Machine-learning estimates for possibly hypothetical materials.

Task: estimate the ML-r2SCAN+rVV10 result for a-In13Te67Sn20 (remark: a learned potential made the glass).
Answer: mean bond length 2.918 Å

Q: What does ML-r2SCAN+rVV10 give for amorphous 85.7ZnO–10.3Ga2O3–4B2O3 (mol%) (remark: a learned potential made the glass)?
A: The mean bond length is 1.927 Å.

Q: What does ML-r2SCAN+rVV10 give for amorphous 55Ta2O5–27.9ZrO2–17.1GeO2 (mol%) (remark: a learned potential made the glass)?
A: The mean bond length is 1.976 Å.

Q: What does ML-r2SCAN+rVV10 give for a-B69Si21H10 (ρ = 1.886 g/cm³) (remark: a learned potential made the glass)?
A: The mean bond length is 1.892 Å.

Q: What does ML-r2SCAN+rVV10 give for amorphous 80.7SiO2–13.6B2O3–5.7CaO (mol%) (remark: a learned potential made the glass)?
A: The mean bond length is 1.627 Å.

Task: estimate the ML-r2SCAN+rVV10 result for amorphous Ni88Al12 oxynitride with 34% N (remark: a learned potential made the glass).
Answer: mean bond length 2.125 Å

Q: What does ML-r²SCAN give for amorphous Ni79Hf17Cr4 (remark: a learned potential made the glass)?
A: The mean bond length is 2.585 Å.

Task: estimate the ML-r2SCAN+rVV10 result for amorphous 70ZnO–23SiO2–7TiO2 (mol%) (remark: a learned potential made the glass).
Answer: mean bond length 1.900 Å

Task: estimate the ML-r2SCAN+rVV10 result for amorphous 75SiO2–12.5La2O3–12.5Al2O3 (mol%) (remark: a learned potential made the glass).
Answer: mean bond length 1.926 Å

Q: What does ML-r²SCAN give for amorphous Co45Fe40P15 (remark: a learned potential made the glass)?
A: The mean bond length is 2.535 Å.

Q: What does ML-r2SCAN+rVV10 give for amorphous 67ZnO–16.5WO3–13.4GeO2–3.1Ga2O3 (mol%) (remark: a learned potential made the glass)?
A: The mean bond length is 1.928 Å.

Task: estimate the ML-r2SCAN+rVV10 result for amorphous 61.1SnO2–22.9Ga2O3–16Ta2O5 (mol%) (remark: a learned potential made the glass).
Answer: mean bond length 1.997 Å

Task: estimate the ML-r2SCAN+rVV10 result for amorphous 33WO3–26ZnO–21SnO2–20GeO2 (mol%) (remark: a learned potential made the glass).
Answer: mean bond length 1.915 Å

Q: What does ML-r2SCAN+rVV10 give for amorphous C52B27N21 at 2.751 g/cm³ (remark: a learned potential made the glass)?
A: The mean bond length is 1.496 Å.

Q: What does ML-r2SCAN+rVV10 give for a-Ge25Te47Se28 (remark: a learned potential made the glass)?
A: The mean bond length is 2.562 Å.

Q: What does ML-r2SCAN+rVV10 give for amorphous 68.3ZnO–13.7Ga2O3–10.6In2O3–7.5ZrO2 (mol%) (remark: a learned potential made the glass)?
A: The mean bond length is 2.009 Å.

Q: What does ML-r2SCAN+rVV10 give for a-P19Te63Se18 (remark: a learned potential made the glass)?
A: The mean bond length is 2.618 Å.

Q: What does ML-r2SCAN+rVV10 give for a-Si0.55Mg0.25Ta0.2O0.74N0.74 (remark: a learned potential made the glass)?
A: The mean bond length is 1.888 Å.

Q: What does ML-r2SCAN+rVV10 give for a-Si0.57Zr0.3Al0.07Nb0.06O1.526N0.313 (remark: a learned potential made the glass)?
A: The mean bond length is 1.864 Å.

Task: estimate the ML-r2SCAN+rVV10 result for amorphous P78Hf22 oxide (remark: a learned potential made the glass).
Answer: mean bond length 1.730 Å

Task: estimate the ML-r2SCAN+rVV10 result for a-P11Ge9Te42S38 (remark: a learned potential made the glass).
Answer: mean bond length 2.431 Å

Task: estimate the ML-r2SCAN+rVV10 result for amorphous Si55Zn31W9Na5 oxide (remark: a learned potential made the glass).
Answer: mean bond length 1.810 Å

Q: What does ML-r2SCAN+rVV10 give for amorphous Si60Al20Y20 oxynitride with 18% N (remark: a learned potential made the glass)?
A: The mean bond length is 1.879 Å.

Task: estimate the ML-r2SCAN+rVV10 result for amorphous Bi59B21P20 oxide (remark: a learned potential made the glass).
Answer: mean bond length 2.078 Å

Q: What does ML-r2SCAN+rVV10 give for a-C69Sb10Nb16H5 (ρ = 2.925 g/cm³) (remark: a learned potential made the glass)?
A: The mean bond length is 1.787 Å.

Task: estimate the ML-r2SCAN+rVV10 result for a-B46W16P24O14 (ρ = 2.024 g/cm³) (remark: a learned potential made the glass).
Answer: mean bond length 1.952 Å

Task: estimate the ML-r2SCAN+rVV10 result for a-H41B59 (ρ = 2.777 g/cm³) (remark: a learned potential made the glass).
Answer: mean bond length 1.717 Å

Q: What does ML-r2SCAN+rVV10 give for a-As36Hf4Se60 (remark: a learned potential made the glass)?
A: The mean bond length is 2.441 Å.

Q: What does ML-r2SCAN+rVV10 give for amorphous 82.4BaO–17.6Ta2O5 (mol%) (remark: a learned potential made the glass)?
A: The mean bond length is 2.540 Å.

Q: What does ML-r2SCAN+rVV10 give for amorphous N67Al33 oxynitride with 7% N (remark: a learned potential made the glass)?
A: The mean bond length is 1.743 Å.

Q: What does ML-r2SCAN+rVV10 give for a-Si66C17N12H5 (ρ = 2.497 g/cm³) (remark: a learned potential made the glass)?
A: The mean bond length is 2.084 Å.

Q: What does ML-r2SCAN+rVV10 give for amorphous 75.3TiO2–21.6MgO–3.1Al2O3 (mol%) (remark: a learned potential made the glass)?
A: The mean bond length is 1.955 Å.